Output of a DFT surrogate for real and hypothetical materials.

[ML-r²SCAN] LiIO4 [Pnma] (remark: without LO-TO splitting): top optical phonon = 891 cm⁻¹
[ML-r²SCAN+U] HgBi2MnO6 [R3] (remark: without LO-TO splitting): top optical phonon = 627 cm⁻¹
[ML-r²SCAN] LiCuAl7O14F5 [R3m] (remark: without LO-TO splitting): top optical phonon = 932 cm⁻¹
[ML-r²SCAN+rVV10] NaErO2 [R-3m] (remark: without LO-TO splitting): top optical phonon = 510 cm⁻¹
[ML-r²SCAN] Sr2Al2S5 [Pbca] (remark: without LO-TO splitting): top optical phonon = 532 cm⁻¹
[ML-r²SCAN+U] LaV5FeIrO16 [C2/m] (remark: without LO-TO splitting): top optical phonon = 942 cm⁻¹
[ML-r²SCAN+rVV10] YMg3AsP2 [P2_1/m] (remark: without LO-TO splitting): top optical phonon = 371 cm⁻¹
[ML-r²SCAN] ZnPtTa2O8 [C2/c] (remark: without LO-TO splitting): top optical phonon = 842 cm⁻¹
[ML-r²SCANh] GeSiP2 [R3m] (remark: without LO-TO splitting): top optical phonon = 519 cm⁻¹
[ML-r²SCAN] Fe2(TeO4)3 [R-3] (remark: without LO-TO splitting): top optical phonon = 848 cm⁻¹
[ML-PBEsol+U] Al4Bi3OsO13 [Pbam] (remark: without LO-TO splitting): top optical phonon = 859 cm⁻¹
[ML-r²SCAN] HfSi2P2O9 [Pa-3] (remark: without LO-TO splitting): top optical phonon = 1251 cm⁻¹
[ML-r²SCAN+U] Sr2MnGaO5 [Fmmm] (remark: without LO-TO splitting): top optical phonon = 761 cm⁻¹
[ML-r²SCAN] RbSrScCr2O10 [C2] (remark: without LO-TO splitting): top optical phonon = 1030 cm⁻¹
[ML-r²SCAN+rVV10] RaTiN2 [P4/nmm] (remark: without LO-TO splitting): top optical phonon = 749 cm⁻¹
[ML-r²SCAN+rVV10] CaSc2Te4 [C2/m] (remark: without LO-TO splitting): top optical phonon = 258 cm⁻¹